Surrogate-model predictions

compound & symmetry & system & functional & result \\
\hline
o-HfO2 & Pca21 & complex of Be at a Hf site and N at an O site & estimated HSE06 & binding energy of the pair in charge state 0 2.29 eV \\
hafnon (HfSiO4) & - & substitutional niobium on the silicon sublattice paired with antimony on the hafnium site & ML-HSE06 & binding energy of the neutral pair 1.74 eV \\
4H-SiC & P63mc & nearest-neighbor pair of an O interstitial and a Sn atom occupying a Si site & ML-estimated HSE06 & pair binding energy at total charge 0 -0.11 eV \\
hexagonal GaN & - & complex of a Te_N substitution and a Cu interstitial & surrogate HSE06 & binding energy for all-neutral constituents 1.12 eV \\
germanium & - & Ru on the Ge sublattice and a single Ni interstitial on neighbouring sites & estimated HSE06 & neutral binding energy 0.29 eV \\
bixbyite In2O3 & - & Ca on In's site next to Ca on In's site & surrogate HSE06 & binding energy associated with Ca_In(0) + Ca_In(0) → Ca_In–Ca_In(0) 0.9 eV \\
hexagonal La2O3 & - & B_La substitution next to a Sr_La substitution & ML-estimated HSE06 & binding energy at E_F = the conduction band's bottom -0.19 eV \\
Hf0.5Zr0.5O2 in hafnia's polar orthorhombic form, with Hf and Zr in alternate (001) planes & - & Ca_Zr-La_Hf pair & ML-estimated HSE06 & binding energy with the Fermi level at the host's own trapped hole's level 0.69 eV \\
zinc-blende GaAs & - & Nb replacing a Ga atom next to Si in place of one Ga atom & ML-estimated HSE06 & binding energy (positive if they attract) (Nb_Ga(0) + Si_Ga(+1) → Nb_Ga–Si_Ga(+1)) 0.09 eV \\
diamond cubic Si & - & interstitial Na as a nearest neighbour of the Mg_Si substitutional defect & ML-estimated HSE06 & reaction energy gain for Mg_Si(-2) + Na_i(+1) → Mg_Si–Na_i(-1) 1.12 eV \\
wurtzite AlN & - & S on N's site next to interstitial O & estimated HSE06 & neutral binding energy 2.5 eV \\
crystalline InGaZnO4, with Ga and Zn ordered in rows & - & one Fe atom in an interstitial position paired with the Re_Ga substitutional defect at nearest-neighbour distance & ML-HSE06 & binding energy (positive if they attract) (Re_Ga(+4) + Fe_i(+3) → Re_Ga–Fe_i(+7)) -2.74 eV \\